Machine-learning estimates, not calculations

According to ML-estimated r²SCAN, Ti hopping between interstitial positions in zinc(II) selenide (doubly positive) has a migration barrier of 1.22 eV. At the surrogate HSE level, Nb migration by the vacancy mechanism in Al2O3 (space group R-3c) (corundum, on Al's site, paired with a vacancy of Al, charge -1) shows a migration barrier of 2.78 eV.